Machine-learning estimates, not calculations

1. diamond, nearest-neighbour pair of the Li interstitial and the O interstitial: ML-estimated HSE06 binding energy (positive if they attract) (Li_i(+1) + O_i(0) → Li_i–O_i(+1)) 1.48 eV
2. rhombohedral perovskite LaAlO3, Sc_La-K_i pair: estimated HSE06 E_B (neutral) 0.35 eV
3. zinc-blende ZnSe, vacancy-assisted Mo on Zn sites (with V_Zn) in charge state -1: ML-estimated r2SCAN diffusion barrier 1.73 eV
4. monoclinic ZrO2, chlorine substituting for oxygen next to an In_Zr substitution: ML-HSE06 (remark: shallow levels aren't counted) energy of the 0/-1 transition above the valence band top 4.94 eV
5. β-Ga2O3 [C2/m], interstitial K atom with an empty O lattice site as its nearest neighbour: ML-predicted HSE06 (remark: shallow levels aren't counted) CBM-referenced depth of ε(+3/+1) 1.78 eV
6. β-Si3N4, complex of Mg on the Si sublattice and C substituting for Si at nearest-neighbour separation: ML-estimated HSE06 (remark: shallow levels aren't counted) (-2/-4) level measured from the valence band maximum 5.07 eV
7. bixbyite In2O3 [Ia-3], complex of chlorine on the oxygen site and a hydrogen atom at an interstitial site: estimated HSE06 binding energy of the pair in charge state +2 -0.31 eV
8. HfO2 [Pca21], Ta on Hf's site next to W on Hf's site: ML-estimated HSE06 binding energy (positive if they attract) (between neutral defects) 0.24 eV
9. alpha-Al2O3 [R-3c], 1NN complex of the Cr interstitial with the La_Al substitutional defect: estimated HSE06 E_B (neutral) 0.42 eV
10. TiC [Fm-3m], Cu migration by the vacancy mechanism, rock-salt, on C's site, paired with a vacancy of C: estimated r2SCAN rate-limiting migration barrier 4.36 eV
11. zinc-blende ZnS, Ag on Zn's site next to P on S's site: estimated HSE06 (remark: shallow levels aren't counted) transition level above valence band (+1/0) 0.35 eV
12. crystalline InGaZnO4, with Ga and Zn ordered in rows, complex of As replacing an In atom and Ba on the Ga site: ML-HSE06 (remark: shallow levels aren't counted) +3/+2 level, VBM-referenced 0.23 eV
13. 4H-SiC [P63mc], one Sn atom in place of a host Si atom in the first coordination shell of a single In atom replacing C: ML-predicted HSE06 complex binding energy for total charge 0 0.02 eV
14. diamond cubic silicon [Fd-3m, no. 227], vanadium in an interstitial position neighboring sulfur at a substitutional site: ML-HSE06 hybrid DFT binding energy of the complex (positive if bound) for (S_Si–vanadium_i)^2+ formed from S_Si^1+ + vanadium_i^1+ 0.74 eV
15. cuprite (Cu2O), Sc on the Cu sublattice as a nearest neighbour of Fe at a site normally held by Cu: estimated HSE06 binding energy (positive if they attract) (Fe_Cu(+1) + Sc_Cu(+2) → Fe_Cu–Sc_Cu(+3)) -0.77 eV
16. rutile SnO2 [P42/mnm], calcium on the tin site next to a F_O substitution: ML-HSE06 binding energy in the neutral charge state 3.2 eV
17. YF3 [Pnma], interstitial Ta diffusion, orthorhombic, charge +5: estimated r2SCAN migration barrier 2.64 eV
18. CdTe [F-43m], vacancy-assisted Sr on Cd sites (with V_Cd) [-2], zinc-blende: ML-predicted r2SCAN migration barrier 1.45 eV
19. hexagonal La2O3, Mn_La-N_i complex: estimated HSE06 (remark: shallow levels aren't counted) -2/-3 thermodynamic level below the CBM 1.12 eV
20. Y2O3 [Ia-3], Nb migration by the interstitial mechanism, bixbyite, charge +3: ML-r2SCAN kinetic barrier to long-range diffusion 2.11 eV
21. 2H-MoS2 [P63/mmc], Re substituting for Mo adjacent to the W-on-Mo substitution: ML-estimated HSE06 Fermi-level-dependent binding energy at the valence band's top -0.19 eV
22. wurtzite GaN, Si_Ga-V_Ga pair: ML-estimated HSE06 binding energy for all-neutral constituents 2.66 eV
23. zinc-blende GaAs [F-43m], substitutional Cd on the Ga sublattice beside As in place of one Ga atom: ML-estimated HSE06 binding energy (positive if they attract) (between neutral defects) 1.19 eV
24. 2H-WSe2, complex of a bromine atom occupying a selenium site and a hydrogen interstitial: ML-predicted HSE06 (remark: shallow levels aren't counted) transition level for +2/+1 relative to the VBM 0.83 eV